Formula, Space group, System, Functional, Remark, Result
tetragonal silver indium telluride, I-42d, "Rh_In, defect formation energy minimized over growth conditions", ML-r2SCAN+rVV10 with HSE06 band edges, further charges may be stable, "E_f(q = 0, E_F = E_VBM) 1.59 eV"
monoclinic Br32Pb8SeY6, P21/c, -, ML-r2SCAN meta-GGA, -, predicted min. direct gap (incl. SOC) 2.73 eV
monoclinic FeNi4V, C2/m, -, ML-r2SCAN meta-GGA, -, minimum plasma energy ħω_p 3.22 eV
monoclinic sodium aluminum molybdate, C2/m, -, ML-r2SCAN meta-GGA, -, atomisation energy per atom 5.64 eV atom⁻¹
orthorhombic HfPd2Zn2, Fddd, -, ML-r2SCAN meta-GGA, -, hyperbolic bandwidth 0.000 eV
CoPt47Ge16, I4/mmm, -, ML-r2SCAN meta-GGA, -, μ_0M 0.021 T
orthorhombic Ni6O11Ra, Cmc21, -, ML-r2SCAN+U, -, separation of the two highest valence bands in the VBM spin channel 0.012 eV
Ca2Fe3Se(PO4)6, P1, -, ML-r2SCAN+U, -, n-type DOS effective mass 5.1 m0
rhombohedral O6Rb6Te, R-3, -, ML-r2SCAN meta-GGA, -, electron polaron binding energy E_p 113 meV
Nb3V3Ge2Te12, Cmce, -, ML-r2SCAN+rVV10, -, reflectivity at the bottom of the spectral dip 40.1 %
TbAuTe2, P-421m, -, ML-r2SCAN+rVV10 and r2SCAN, -, maximum longitudinal piezoelectric voltage coefficient 65 mV m/N
"Pd(100) on top of Sc5Ge3(10-10), fit 2", -, -, ML-r2SCAN+rVV10, -, junction contact potential 1.85 eV
orthorhombic AlIrMn3, P212121, -, ML-r2SCAN meta-GGA, -, net magnetic moment μ 0.001 μB/atom
Ta2AlC(0001) on top of BeSe(110), -, -, ML-r2SCAN+rVV10 with HSE06 band edges, this method failed a lab check, Schottky barrier Φ_p 2.34 eV
rhombohedral Ho4O9Sr3, R32, -, ML-r2SCAN meta-GGA, -, n-type DOS effective mass 0.50 m0
Sc4Ni5Al, P4/mmm, -, ML-r2SCAN meta-GGA, -, shear wave velocity 3.02 km s⁻¹
orthorhombic B2BaSe4, Cccm, -, ML-r2SCAN and r2SCAN+rVV10, -, refractive index anisotropy (Δn) 0.242
orthorhombic CuF7GaNa2, Imma, -, ML-r2SCAN+U shifted to the HSE06 gap, -, static index of refraction (electronic only) 1.406
rhombohedral Rh2S3Sn3, R-3, -, ML-r2SCAN shifted to the HSE06 gap, -, maximum theoretical PV efficiency for a 0.5-micrometer-thick absorber (direct absorption only) 26.7 %
Rb3Mn2Br8, R-3m, -, ML-r2SCAN+U+rVV10, -, max. plasma freq. 0.91 eV
tetragonal BaNi2Sb2, I4/mmm, -, ML-r2SCAN meta-GGA, -, D(E_F) with spin-orbit interaction 0.604 per eV per atom
monoclinic BaCaCl6Mg, P21, -, ML-r2SCAN meta-GGA, -, single-crystal elastic constant C13 23 GPa
rhombohedral Ba2IrMg6Pd, R-3m, -, ML-r2SCAN meta-GGA, -, bulk modulus B 39 GPa
hexagonal BaMgRh, P-62m, -, ML-r2SCAN meta-GGA, -, imaginary part of the dielectric function at 633 nm 18.0
Cd3Be2O5, Cmc21, -, ML-r2SCAN shifted to the HSE06 gap, -, refractive-index anisotropy at 589 nm 0.066
CsZr2N3, P63/mmc, at 300 K, ML-r2SCAN meta-GGA, -, lattice component of thermal conductivity (κ_l) 10.1 W/(m K)
melt-quenched amorphous Si19.8Zr12.7Al1O66.5, -, -, ML-r2SCAN+rVV10, a learned potential made the glass, mean bond length 1.848 Å
B10H11BiO3, P21/m, -, ML-r2SCAN+rVV10, -, n-type DOS effective mass 3.0 m0
hexagonal Hf3InSb2Zr3, P-62m, -, ML-r2SCAN meta-GGA, -, Re(ε) at 633 nm -1.6
tetragonal CsInSe4Sn, I-4, -, ML-r2SCAN+rVV10, -, effective electron mass in the c direction 0.45 m0
tetragonal AuBa2CRh, P4/mmm, -, ML-r2SCAN meta-GGA, -, average imaginary part of the interband relative permittivity (800–2500 nm) 9.3
orthorhombic barium yttrium oxide, Cmcm, temperature: 300 K, ML-r2SCAN meta-GGA, -, % of heat-carrying phonon scattering from 4ph processes 6.4